Within ML-r2SCAN+rVV10, the (010) surface of Sr2SnSe3 (Immm) (from the bulk band edges) is found to have an ionization potential (IP) of 4.2 eV.

Within ML-HSE06 hybrid DFT, the (001) facet of Ca₂Mg₆ZnN₆ (#4) (from the bulk band edges) is found to have an ionization potential (IP) of 3.7 eV.